Approximate values from a learned model for possibly hypothetical materials (not first-principles results)

According to ML-r2SCAN with HSE06 band edges, the BeCu/β-Ga2O3 (001) interface (remark: this method failed a lab check) has a Φ_Bn of -0.01 eV.
At the ML-r2SCAN with HSE06 band edges level, the FeNi3/InAlP2 (001) interface (remark: this method failed a lab check) shows a Φ_Bn of 1.10 eV.
According to ML-r2SCAN with HSE06 band edges, the Ti3SiC2/AlGaN2 (0001) interface (remark: this method failed a lab check) has a Φ_Bn of 2.16 eV.
According to ML-r2SCAN with HSE06 band edges, the ScGa2/GaN (000-1) interface (remark: this method failed a lab check) has a Φ_Bn of 0.51 eV.